| compound | space group | theory | remark | highest optical phonon frequency at Γ [1/cm] |
|---|---|---|---|---|
| CaZrGe2O7 | C2 | ML-r2SCAN meta-GGA | without LO-TO splitting | 893 |